Surrogate-model predictions

zirconium disilicide (001) [Cmcm] on LaCu2(0001) [P6/mmm] was studied in estimated r2SCAN+rVV10, where its work of separation per unit area equals 2.88 J/m2.